Surrogate-model predictions

Compound	Functional	Remark	Result
orthorhombic Nb2B3(010) grown on CrB-type TaB(001)	ML-r2SCAN+rVV10	-	work of separation per unit area 4.83 J/m2
Pd(001)–Ta3N5(110) interface	ML-r2SCAN+rVV10	this method failed its lab check	interface separation energy 2.16 J/m2
I41/amd Sn(100) on Pm-3m PrMg(110)	ML-r2SCAN+rVV10	-	work of separation per unit area 1.86 J/m2
Fm-3m Co2MnGe(110) on P-3m1 Ag2F(01-11)	ML-r2SCAN+rVV10	-	work of separation per unit area 2.1 J/m2
tetragonal ZnCN2(110) grown on scheelite-type CaWO4(101)	ML-r2SCAN+rVV10	-	work of separation per unit area 0.99 J/m2
P21/c ZrO2(11-1) on Fm-3m CaO(100)	ML-r2SCAN+rVV10	-	work of separation per unit area 1.04 J/m2
cubic ZrRh3(110) grown on orthorhombic BaSiN2(010)	ML-r2SCAN+rVV10	this method failed a lab check: work of separation	work of separation per unit area 1.24 J/m2
cubic CoSi2(111) grown on rhombohedral BaTiF6(11-20)	ML-r2SCAN+rVV10	this method failed a lab check: work of separation	work of separation per unit area 0.42 J/m2
Fm-3m Co(100) on P4/nmm ZrSiSe(001)	ML-r2SCAN+rVV10	-	work of separation per unit area 1.83 J/m2
F-43m CdTe(111)A on R-3m KLaTe2(0001)	ML-r2SCAN+rVV10	-	work of separation per unit area 0.38 J/m2
Ca(001) on B-ended MgB2(0001) (aluminium diboride structure)	ML-r2SCAN+rVV10	this method has passed no lab check, and failed one on pairs that react	interface separation energy 3.44 J/m2
Fd-3m C(110) on R3m KNO3(11-20)	ML-r2SCAN+rVV10	-	work of separation per unit area 1.2 J/m2
trigonal ZrTe2(0001) grown on wurtzite-stannite Cu2CdSiS4(110)	ML-r2SCAN+rVV10	this method failed a lab check: work of separation	work of separation per unit area 0.24 J/m2
C49 ZrSi2(010) grown on body-centered cubic Ta(110)	ML-r2SCAN+rVV10	-	work of separation per unit area 4.96 J/m2
hexagonal PbI2(0001) [4H polytype] grown on InSe(0001) [P-6m2]	ML-r2SCAN+rVV10	-	work of separation per unit area 0.16 J/m2
hexagonal Cd(0001) grown on orthorhombic ScAlN2(100) [wurtzite (11-20)]	ML-r2SCAN+rVV10	this method failed a lab check: work of separation	work of separation per unit area 1.15 J/m2
R-3m RbSmSe2(10-14) on Pnna BiTaO4(100)	ML-r2SCAN+rVV10	-	work of separation per unit area 0.92 J/m2
3C-Ag(100) grown on NaCl-type GdSb(100)	ML-r2SCAN+rVV10	-	work of separation per unit area 1.5 J/m2
P63/mmc RhTe(10-10) on P4/mbm V3B2(100)	ML-r2SCAN+rVV10	-	work of separation per unit area 3.24 J/m2
tetragonal Cu2CdSiTe4(001) grown on cubic GaP(100)	ML-r2SCAN+rVV10	-	work of separation per unit area 0.75 J/m2
Fm-3m ThSe(100) on F-43m SiC(100)	ML-r2SCAN+rVV10	this method failed a lab check: work of separation	work of separation per unit area 3.9 J/m2
cubic ZrIr3(100) grown on tetragonal MnO2(100)	ML-r2SCAN+rVV10	this method failed a lab check: work of separation	work of separation per unit area 3.16 J/m2
orthorhombic Cu3Ge(100) grown on bcc Cr(110)	ML-r2SCAN+rVV10	-	work of separation per unit area 3.32 J/m2
cubic SrTl(110) grown on tetragonal Nb3Si2(110)	ML-r2SCAN+rVV10	-	work of separation per unit area 2.51 J/m2